ML-r2SCAN+U+rVV10 gives CoBr<sub>2</sub> (cobalt bromide) (space group Ibam, orthorhombic) (remark: without LO-TO splitting) a top optical phonon of 248 cm⁻¹.